Ta2NiTe6 (C2/m) was studied in ML-r²SCAN+rVV10, where its interband part of Im ε(ω) at a photon energy of 0.75 eV equals 15.
Ni3Sc2Ca (P4/mmm) was studied in ML-r²SCAN, where its interband part of Im ε(ω) at a photon energy of 0.75 eV equals 31.
Within ML-r²SCAN, Ni5U2Tb3As10 (P3m1) is found to have an interband part of Im ε(ω) at a photon energy of 0.75 eV of 37.
Sn3Nb4 (I-43d) was studied in ML-r²SCAN, where its interband part of Im ε(ω) at a photon energy of 0.75 eV equals 47.
Within ML-r²SCAN, IrCuSrGe2 (I-4m2) is found to have an interband part of Im ε(ω) at a photon energy of 0.75 eV of 37.
Sc2Sr (Imma) was studied in ML-r²SCAN, where its interband part of Im ε(ω) at a photon energy of 0.75 eV equals 37.
Sn3W2 (I4/mmm) was studied in ML-r²SCAN, where its interband part of Im ε(ω) at a photon energy of 0.75 eV equals 27.
Ga2Cu2Ba (C2/c) was studied in ML-r²SCAN, where its interband part of Im ε(ω) at a photon energy of 0.75 eV equals 39.
Within ML-r²SCAN, Au3Sr4P (I4/mmm) is found to have an interband part of Im ε(ω) at a photon energy of 0.75 eV of 14.
Au5Y6 (Immm) was studied in ML-r²SCAN, where its interband part of Im ε(ω) at a photon energy of 0.75 eV equals 58.
Within ML-r²SCAN, Sc3Ru2PdGa3 (P-62m) is found to have an interband part of Im ε(ω) at a photon energy of 0.75 eV of 62.
Within ML-r²SCAN, Zn8InY3 (R3m) is found to have an interband part of Im ε(ω) at a photon energy of 0.75 eV of 75.
NbIn3Cu (Cmcm) was studied in ML-r²SCAN, where its interband part of Im ε(ω) at a photon energy of 0.75 eV equals 34.
BaLa2Si12Ir6Rh12 (P-6m2) was studied in ML-r²SCAN, where its interband part of Im ε(ω) at a photon energy of 0.75 eV equals 32.
Within ML-r²SCAN, Hf3Ni2Pd2Ga4 (Pm) is found to have an interband part of Im ε(ω) at a photon energy of 0.75 eV of 35.
Within ML-r²SCAN, Zn13Sc2Y6Sr2Ge5 (R-3m) is found to have an interband part of Im ε(ω) at a photon energy of 0.75 eV of 31.